| Formula | Space group | Case | Theory | Energy to exchange two nearby atoms [eV] |
|---|---|---|---|---|
| W2MoN3 | P4mm | W and Mo on each other's sites, charge: 0 | ML-r2SCAN | -0.12 |
| KLaSiS<sub>4</sub> | Pnma, no. 62 | (La_K + K_La) defect complex, charge: 0 | ML-r2SCAN+rVV10 | 1.82 |
| SrBiIr<sub>2</sub>F<sub>14</sub> | R-3, no. 148 | (Sr_Ir + Ir_Sr) defect complex, charge: 0 | ML-r2SCAN | 3.62 |
| LaAu<sub>2</sub> | I4/mmm, no. 139 | (Au_La + La_Au) defect complex, charge: 0 | ML-r2SCAN | 3.32 |
| SbAgF6 | P-1 | Sb and Ag on each other's sites, charge: 0 | ML-r2SCAN+U | 3.74 |
| Ga8Se9 | R-3m | Ga and Se on each other's sites, charge: 0 | ML-r2SCAN+rVV10 | 2.60 |
| YFe<sub>3</sub>C | Pm-3m, no. 221 | (C_Y + Y_C) defect complex, charge: 0 | ML-r2SCAN | 6.94 |
| YCuSi | Pnma, no. 62 | (Cu_Si + Si_Cu) defect complex, charge: 0 | ML-r2SCAN | 1.29 |
| Mg<sub>2</sub>Se<sub>3</sub>O<sub>8</sub> | P6<sub>3</sub>mc, no. 186 | (Mg_Se + Se_Mg) defect complex, charge: 0 | ML-r2SCAN+U | 1.97 |
| Ni<sub>3</sub>Ge | Pm-3m, no. 221 | (Ni_Ge + Ge_Ni) defect complex, charge: 0 | ML-r2SCAN | 1.59 |
| GaAl3O6 | P-3m1 | Al and Ga on each other's sites, charge: 0 | ML-r2SCAN | -0.17 |
| NiPd<sub>6</sub>Sb | P4/nmm, no. 129 | (Pd_Ni + Ni_Pd) defect complex, charge: 0 | ML-r2SCAN | 0.10 |
| PdS2 | P42/mnm | Pd and S on each other's sites, charge: 0 | ML-r2SCAN | 2.44 |
| Ba<sub>6</sub>Zn<sub>23</sub> | Fm-3m, no. 225 | (Ba_Zn + Zn_Ba) defect complex, charge: 0 | ML-r2SCAN | 2.39 |
| AgZn<sub>2</sub>InTe<sub>4</sub> | Pmma, no. 51 | (Ag_Zn + Zn_Ag) defect complex, charge: 0 | ML-r2SCAN+rVV10 | 0.13 |
| Ca<sub>3</sub>Y<sub>2</sub>Zn<sub>10</sub>Au<sub>50</sub> | Cm, no. 8 | (Zn_Au + Au_Zn) defect complex, charge: 0 | ML-r2SCAN | -0.12 |
| TlSb(PO4)2 | R-3 | Tl and Sb on each other's sites, charge: 0 | ML-r2SCAN | 4.82 |
| monoclinic manganese thiogallate | - | (Ga_Mn + Mn_Ga) defect complex, charge: 0 | ML-r2SCAN+rVV10 | 1.08 |
| Zr<sub>7</sub>B<sub>3</sub> | R-3m, no. 166 | (B_Zr + Zr_B) defect complex, charge: 0 | ML-r2SCAN | 4.62 |
| GaScRb2KF9 | I4/m | K and Rb on each other's sites, charge: 0 | ML-r2SCAN | 0.09 |
| La<sub>2</sub>NiTeO<sub>6</sub> | P2<sub>1</sub>/c, no. 14 | (Ni_Te + Te_Ni) defect complex, charge: 0 | ML-r2SCAN+U | 1.53 |
| Ga8GeSi7 | P-1 | Ge and Si on each other's sites, charge: 0 | ML-r2SCAN | -0.12 |
| MnFe<sub>4</sub>C<sub>3</sub> | Cmcm, no. 63 | (C_Fe + Fe_C) defect complex, charge: 0 | ML-r2SCAN | 4.12 |
| Sr2VSi2O8 | P4bm | Si and V on each other's sites, charge: 0 | ML-r2SCAN+U | 2.05 |